ML-r2SCAN meta-GGA predicts that ordered BaMg0.5Zn1.5 in Cm, monoclinic has an energy of formation of -0.2 eV per atom.

ML-HSE06 hybrid DFT predicts that GaCu4Y in P-3m1, trigonal has an estimated band gap of 0.0 eV.

ML-r2SCAN meta-GGA gives Sr4Mg3F14 in P-62m a hole mass of 14 m_e.

ML-HSE06+SOC predicts that the Ge–InGaAs (31.25% In) heterointerface on a (001) GaAs0.5P0.5 substrate (remark: this method failed a lab check) has an electron barrier from the first layer into the second of -0.3 eV.

ML-HSE06, on the structure from r2SCAN+rVV10 predicts that ordered GaSb0.75As0.25 in P-43m, cubic has an electronic permittivity in HSE06 of 14.

ML-r2SCAN meta-GGA gives ordered Sr7In3Se1.5S0.5 in I4/mmm, tetragonal an energy of formation of -1.1 eV per atom.

ML-r2SCAN+rVV10 predicts that CoSi2(110)/single-layer BiOBr has a unrelaxed work of separation of 0.3 J/m².

ML-r2SCAN with HSE06 band edges predicts that a Co2Si/ZnO(000-1) stack (remark: this method failed a lab check) has an electron barrier of -0.1 eV.

an ML model of a learned potential predicts that amorphous Ga51Te49 has a density of 5.0 g/cm³.

ML-r2SCAN meta-GGA predicts that a TaIr/In2AsP(001) stack has an interface energy of 1.0 J/m².

ML-r2SCAN+rVV10 predicts that the polar orthorhombic hafnia-type ZrO2(100)–Sc(0001) interface (remark: this method failed a lab check) has a work of separation of 2.8 J/m².

ML-r2SCAN meta-GGA gives Zr2GaGe in P21/m a shear modulus of 81 GPa.

ML-r2SCAN meta-GGA predicts that amorphous Sr50Si40Fe10 (remark: a learned potential made the glass; the modulus is about 15% above a fully relaxed glass's) has a Young's modulus of 34 GPa.

ML-r2SCAN meta-GGA gives Be3B7N7O3 in P-3, trigonal an energy of formation of -1.7 eV per atom.

ML-r2SCAN meta-GGA predicts that the point defect Vac_Co^{0} in In2Co3Si4 in Cmcm, orthorhombic (Co-rich conditions) has a defect formation energy of 1.4 eV.

ML-r2SCAN meta-GGA gives the (130) surface of BeOs4N2 in Cmcm, orthorhombic a surface energy of 2.1 J/m².